Properties predicted by machine learning

ML-HSE06 gives a tellurium-on-fluorine antisite in Ba2TeF2 (space group I4/mmm) (remark: further charges may be stable) a donor level (+1/0) above Ev of 0.7 eV.